# Machine-learning estimates for materials that may not exist (not calculations)

compound  symmetry  system  method  remark  result
NaTa0.75Sb0.25O3/SrSnO3 on AgTaO3(001)  -  -  an ML model of a dielectric-dependent hybrid + SOC  this method failed a lab check  electron barrier from NaTa0.75Sb0.25O3 into SrSnO3 -0.24 eV
KCuO2(010)/SrTe(100) heterojunction  -  -  ML-r²SCAN+rVV10 with HSE06 band edges  -  hole barrier from KCuO2 into SrTe -0.60 eV
P63/mmc Zr2InN(0001) on R-3c TeO3(01-12), fit 2  -  -  ML-r²SCAN+rVV10  this method failed a lab check  interface separation energy 6.96 J m⁻²
CuPN2(100) covered by BaTe2(112), lattice match 2  -  -  ML-r²SCAN+rVV10  this method failed a lab check  interface separation energy 1.37 J m⁻²
Sc5Pd6Ag  Immm  -  ML-r²SCAN  -  G 32.3 GPa
Sn2Tl3KCs2F11  C2, No. 5  -  ML-r²SCAN  -  hole effective mass 4.0 m0
Y3LuO6  Ia-3  Lu and Y on each other's sites, charge: 0  ML-r²SCAN  -  E_f (close antisite pair) 0.03 eV
ML MoTe2/Au(111) interface  -  -  ML-r²SCAN+rVV10 with HSE06 band edges  this method failed a lab check  barrier height Φ_Bn 0.62 eV
YInMnTe3  Cmcm, No. 63  -  ML-HSE06  -  predicted E_g 1.51 eV
Zr3N4  I-43d, No. 220  chromium incorporated on the zirconium sublattice  ML-r²SCAN with HSE06 band edges  further charges may be stable  E(+/0) - E_VBM 0.28 eV
amorphous In39Zn28Ga18Al15 oxide  -  -  ML-r²SCAN+rVV10  a learned potential made the glass  dens. 5.73 g/cm³
AuAg3Zr4  Pmm2, No. 25  -  ML-r²SCAN  -  ħω_p 3.14 eV